These notes report only estimates from a machine-learned model of what the named methods would give, not calculations or measurements. Some random noise has been added.

The predicted interfacial work of separation for HfO2(111) (baddeleyite structure) coated with Mo(110), with H at 2.1 atoms per nm² at the boundary (remark: not checked against measurements), using ML-r2SCAN, is 0.9 J/m2.
Using ML-HSE06, we find that the defect-pair binding energy (all species neutral, positive for attraction) for substitutional Sb on the O site directly beside the La vacancy in hexagonal La2O3 is 3.8 eV.
Going by ML-r2SCAN+rVV10, the relaxed work of separation (impurity left on the energetically preferred surface) for the RuAl(110)/orthorhombic perovskite-type YAlO3(100) interface with S at 3/4 monolayer coverage (remark: this method failed a lab check: a work of adhesion's change between two substrates) should be 0.6 J/m2.
We report the ML-r2SCAN segregation energy for the Hf (hcp)/Si(001) interface with the Cr_i defect (remark: an idealized interface) as -2.2 eV.
For the La-on-Ti substitution in the first coordination shell of the Ag_Ti substitutional defect in rutile TiO2, the binding energy (drop in energy from two distant neutral defects to one neutral pair) expected from ML-HSE06 is -0.2 eV.
For the B interstitial at the plane of contact between TaC and Si(001) (remark: an idealized interface), ML-r2SCAN gives the segregation energy (negative when the best interface site is more stable than a site inside the semiconductor) as -3.2 eV.
The ML-r2SCAN prediction for the minimum segregation energy (interface minus semiconductor interior, at the most favourable site) of substitutional Bi on the Si site at the interface of Si(001) with an overlayer of ErAs (rock salt) (remark: an idealized interface) is -1.83 eV.
